Task: estimate the ML-r2SCAN meta-GGA result for orthorhombic Ca<sub>2</sub>Ge<sub>3</sub> (calcium germanide) (#43).
Answer: universal anisotropy index 0.30

Q: What does ML-r2SCAN+rVV10 give for monoclinic Bi<sub>3</sub>ScS<sub>6</sub> (bismuth scandium sulfide) (#11)?
A: The universal anisotropy index is 2.9.

Task: estimate the ML-r2SCAN+rVV10 result for tetragonal Sb<sub>4</sub>InSe<sub>7</sub> (#139).
Answer: universal anisotropy index 1.79

Q: What does ML-r2SCAN meta-GGA give for CaO2 (I41/amd)?
A: The universal anisotropy index is 1.47.